# Predictions of a model fitted to DFT for materials that may not exist

ML-r2SCANh predicts that Bi2Mg6O9 (P-1) has a static dielectric constant of 13.6.
ML-r2SCAN predicts that TlGeSbO<sub>6</sub> (P312) has a static dielectric constant of 13.7.
ML-r2SCAN predicts that VBaO<sub>3</sub>Cl (Pnma) has a static dielectric constant of 14.1.
ML-HSE06 gives Nb<sub>3</sub>TaLu<sub>3</sub>Y<sub>3</sub>O<sub>19</sub> (P2<sub>1</sub>) a static dielectric constant of 29.3.
ML-r2SCAN0 predicts that BiSO<sub>4</sub>F (I422) has a static dielectric constant of 20.0.
ML-r2SCANh gives CuLiCO<sub>3</sub> (P2<sub>1</sub>/c) a static dielectric constant of 6.34.
ML-r2SCAN and r2SCAN+rVV10 gives Be3Cd3Ge2Te10 (P-1) a static dielectric constant of 11.5.
ML-r2SCAN+U and HSE06 predicts that NiSnS3 (Pm) has a static dielectric constant of 12.9.